Estimated by a model fitted to DFT

With ML-estimated HSE06, we obtain for Ti occupying one Al site directly beside P at a site normally held by Al in α-Al2O3 in R-3c a stabilization energy of the pair in P_Al(+2) + Ti_Al(+1) → P_Al–Ti_Al(+3) of -0.6 eV.